Rough figures, taken from calculations and perturbed at random

As-vacancy-assisted migration of As-site Sb in zinc-blende AlAs in No. 216 (1+ charge state) was studied in approximate HSE06 (remark: The lowest form's or the saddle's largest moves, in the smaller cell and then in HSE06, add up to over 0.8 Å, so HSE06's value is less sure), where its migration barrier in all three dimensions equals 2.82 eV.
Diffusion of interstitial O in zinc-blende BN in No. 216 (neutral charge state) was studied in approximate r²SCAN, where its migration barrier in all three dimensions equals 1.36 eV.